Estimated by a model fitted to DFT

Compound & Theory & Remark & Ideal work of separation [J/m^2] \\
\hline
LaAsTe(101) [Pnma] with a bismuth(01-15) [R-3m] overlayer & ML-r2SCAN+rVV10 & this method failed a lab check: work of separation & 0.52 \\
F-43m GaAs(100) on P-4m2 InGaAs2(001) [zincblende (100)] & ML-r2SCAN+rVV10 & - & 1.93 \\
Pt5Se4(001) [P21/c] with a dirhodium phosphide (110) [Fm-3m] overlayer & ML-r2SCAN+rVV10 & - & 1.85 \\
copper selenophosphate (010) [Pmn21] with a PdCoO2(0001) [R-3m] overlayer & ML-r2SCAN+rVV10 & this method failed a lab check: work of separation & 2.5 \\
I4/mmm La2BiO2(101) on P6/mmm NdGa2(0001) & ML-r2SCAN+rVV10 & - & 1.93 \\
zirconium(0001) in contact with barium sulfate (100) & ML-r2SCAN+rVV10 & this method failed a lab check: a work of adhesion's change between two substrates & 1.15 \\
dinickel germanide (101) [Pnma] with a cobalt(10-11) [P63/mmc] overlayer & ML-r2SCAN+rVV10 & - & 4.12 \\
Im-3m Nb(100) on Pm-3n Nb3Te(100) & ML-r2SCAN+rVV10 & - & 4.29 \\
palladium(001) in contact with Ti-terminated Ti2AlN(0001) & ML-r2SCAN+rVV10 & this method has passed no lab check, and failed one on pairs that react & 5.7 \\
I-42m V3S(110) on P42/mnm MgSb2O6(100) & ML-r2SCAN+rVV10 & this method failed a lab check: work of separation & 3.4 \\
tantalum tetratelluride (110) [P4/mcc] with a ruthenium(10-11) [P63/mmc] overlayer & ML-r2SCAN+rVV10 & - & 2.12 \\
I4/mmm Rb2CaH4(001) on P63/mmc Na3As(0001) & ML-r2SCAN+rVV10 & - & 0.37 \\
calcium telluride (100) [Fm-3m] with a BaMoO3(100) [Pm-3m] overlayer & ML-r2SCAN+rVV10 & this method failed a lab check: work of separation & 0.89 \\
thallium hexachloroplatinate (110) [Fm-3m] with an iridium(110) [Fm-3m] overlayer & ML-r2SCAN+rVV10 & this method failed a lab check: work of separation & 1.62 \\
Ba2ZrS4(001) [I4/mmm] with a ZnO2H2(001) [P212121] overlayer & ML-r2SCAN+rVV10 & - & 1.29 \\
Cu2CdGeTe4(001) [I-42m] with a tungsten disilicide (001) [I4/mmm] overlayer & ML-r2SCAN+rVV10 & this method failed a lab check: work of separation & 1.29 \\
Pm-3m Ni3Si(110) on Pm-3m Pd3Sn(111) & ML-r2SCAN+rVV10 & - & 3.56 \\
strontium hafnate (001) [Pnma] with a sodium bromide (110) [Fm-3m] overlayer & ML-r2SCAN+rVV10 & - & 1.06 \\
Pm-3m BaMoO3(111) on Fm-3m NaBr(100) & ML-r2SCAN+rVV10 & this method failed a lab check: work of separation & 0.44 \\
rubidium hexachloroplumbate (110) [Fm-3m] with a Ti5Te4(100) [I4/m] overlayer & ML-r2SCAN+rVV10 & this method failed a lab check: work of separation & 1.36 \\
cadmium fluoride (110) [Fm-3m] with a zinc telluride (110) [F-43m] overlayer & ML-r2SCAN+rVV10 & - & 0.56 \\
PZT 50/50 (100) [I4mm] [perovskite (110)] with a silicon disulfide (010) [Ibam] overlayer & ML-r2SCAN+rVV10 & - & 0.31 \\
Fm-3m YP(100) on Cmcm YGe3(010) & ML-r2SCAN+rVV10 & - & 2.1 \\
neodymium hexaboride (111) [Pm-3m] with a LiTl(111) [Pm-3m] overlayer & ML-r2SCAN+rVV10 & - & 1.27 \\